Machine-learning estimates, not calculations

* Ga2O3 (space group C2/m, no. 12), interstitial vanadium diffusion, β-phase, q=+4: ML-predicted HSE06 migration barrier 0.98 eV
* Si, defect pair of Co on a lattice site and N on a lattice site: ML-HSE06 binding energy (positive if they attract) (Co_Si(-1) + N_Si(0) → Co_Si–N_Si(-1)) 1.32 eV
* beta-Si3N4, defect pair of an Ag atom occupying a Si lattice site and a La atom occupying a Si lattice site: surrogate HSE06 (remark: shallow levels aren't counted) transition level below conduction band (-1/-2) 3.98 eV
* wurtzite GaN (space group P63mc), Mn on Ga's site next to P on N's site: estimated HSE06 (remark: shallow levels aren't counted) transition level above valence band (+1/0) 1.03 eV
* cubic CaF2, defect pair of an Ag atom occupying a Ca lattice site and a Mo atom occupying a Ca lattice site: surrogate HSE06 (remark: shallow levels aren't counted) transition level below conduction band (+3/+2) 8.95 eV
* 4H-SiC (space group P6_3mc, no. 186), defect pair of a Sn atom occupying a Si lattice site and an interstitial N atom: ML-predicted HSE06 binding energy (positive if they attract) (Sn_Si(0) + N_i(+1) → Sn_Si–N_i(+1)) -0.09 eV
* bixbyite In2O3 (space group Ia-3, no. 206), defect pair of a Be atom occupying an In lattice site and an interstitial Be atom: estimated HSE06 (remark: shallow levels aren't counted) transition level above valence band (+2/+1) 0.27 eV
* α-quartz SiO2 (space group P3221), As on Si's site next to Cu on Si's site: ML-predicted HSE06 (remark: shallow levels aren't counted) transition level above valence band (0/-1) 2.62 eV
* h-BN, defect pair of a Nb atom occupying a B lattice site and an interstitial K atom: ML-predicted HSE06 (remark: shallow levels aren't counted) transition level above valence band (+2/+1) 1.67 eV
* YOF (space group R-3m, no. 166), As_i migration, rhombohedral, q=-1: ML-r2SCAN migration barrier 1.19 eV
* InGaZnO4 (space group P2/m, no. 10), defect pair of a K atom occupying a Zn lattice site and an O interstitial, chemically ordered alloy: ML-HSE06 (remark: shallow levels aren't counted) transition level above valence band (+1/0) 0.55 eV
* HfZrO4 (space group Pc, no. 7), defect pair of an Ag atom occupying a Hf lattice site and a Ca atom occupying a Hf lattice site, chemically ordered alloy: ML-predicted HSE06 (remark: shallow levels aren't counted) transition level above valence band (-3/-4) 2.06 eV
* AlN, defect pair of a Be atom occupying an Al lattice site and a Te atom occupying a N lattice site: estimated HSE06 (remark: shallow levels aren't counted) transition level above valence band (+2/+1) 1.08 eV
* zinc blende SiGe (space group F-43m, no. 216), defect pair of a Nb atom occupying a Ge lattice site and a vanadium atom occupying a Si lattice site, chemically ordered alloy: surrogate HSE06 binding energy (positive if they attract) (Nb_Ge(+1) + vanadium_Si(-1) → Nb_Ge–vanadium_Si(0)) 0.9 eV
* rutile (TiO2), defect pair of a Zr atom occupying a Ti lattice site and an O vacancy: surrogate HSE06 (remark: shallow levels aren't counted) transition level above valence band (+2/+1) 3.09 eV
* zircon-type HfSiO4, defect pair of a La atom occupying a Hf lattice site and an interstitial Co atom: ML-HSE06 binding energy (positive if they attract) (La_Hf(-1) + Co_i(+1) → La_Hf–Co_i(0)) 0.6 eV
* GeO2 (space group P4_2/mnm, no. 136), Pt_i migration, rutile, q=0: estimated HSE06 migration barrier 0.82 eV
* o-HfO2 (space group Pca2_1, no. 29), defect pair of a W atom occupying a Hf lattice site and an interstitial C atom: ML-predicted HSE06 (remark: shallow levels aren't counted) transition level above valence band (-4/-6) 5.58 eV
* CuAu-I ordered InGaAs2 (space group P-4m2), Be on Ga's site next to Zr on Ga's site, an ordered alloy: ML-predicted HSE06 binding energy (positive if they attract) (Fermi level at the valence band's top) 0.3 eV
* monoclinic ZrO2 (space group P2_1/c, no. 14), defect pair of an interstitial Ni atom and an O interstitial: ML-estimated HSE06 (remark: shallow levels aren't counted) transition level above valence band (+2/0) 1.92 eV
* MgO, defect pair of a F atom occupying an O lattice site and an interstitial N atom: ML-estimated HSE06 binding energy (positive if they attract) (F_O(+1) + N_i(-1) → F_O–N_i(0)) 1.06 eV
* rutile SnO2 (space group P4_2/mnm, no. 136), defect pair of a Ga atom occupying a Sn lattice site and an I atom occupying an O lattice site: surrogate HSE06 binding energy (positive if they attract) (Ga_Sn(-1) + I_O(+1) → Ga_Sn–I_O(0)) 1.19 eV
* SnO (space group P4/nmm, no. 129), Be_i migration, tetragonal, q=+2: ML-estimated r2SCAN migration barrier 0.76 eV
* hexagonal La2O3, defect pair of an As atom occupying an O lattice site and an Y atom occupying a La lattice site: ML-HSE06 (remark: shallow levels aren't counted) transition level above valence band (+3/+1) 2.17 eV
* CdTe, defect pair of a Na atom occupying a Cd lattice site and an interstitial Fe atom: ML-HSE06 (remark: shallow levels aren't counted) transition level above valence band (+1/0) 0.71 eV
* Si2N2O (space group Cmc2_1, no. 36), defect pair of a P atom occupying a Si lattice site and an interstitial Ni atom: estimated HSE06 (remark: shallow levels aren't counted) transition level below conduction band (-1/-3) 0.75 eV
* α-Al2O3 (space group R-3c, no. 167), defect pair of a Li atom occupying an Al lattice site and an interstitial H atom: estimated HSE06 binding energy (positive if they attract) (Li_Al(-1) + H_i(+1) → Li_Al–H_i(0)) 1.39 eV
* ZnTe, Hf_i migration, q=+1: ML-estimated HSE06 migration barrier 1.69 eV
* rhombohedral LaAlO3, defect pair of a Lu atom occupying a La lattice site and a W atom occupying an Al lattice site: estimated HSE06 binding energy (positive if they attract) (Lu_La(0) + W_Al(0) → Lu_La–W_Al(0)) 0.11 eV
* GaAs, defect pair of an Ag atom occupying a Ga lattice site and a Ba atom occupying a Ga lattice site: ML-estimated HSE06 (remark: shallow levels aren't counted) transition level below conduction band (0/-1) 1.01 eV
* InP, defect pair of a B atom occupying an In lattice site and a Sn atom occupying an In lattice site: ML-predicted HSE06 binding energy (positive if they attract) (B_In(0) + Sn_In(+1) → B_In–Sn_In(+1)) -0.03 eV
* zinc-blende ZnS (space group F-43m), Mo on Zn's site next to Si on Zn's site: surrogate HSE06 (remark: shallow levels aren't counted) transition level above valence band (+3/+2) 0.96 eV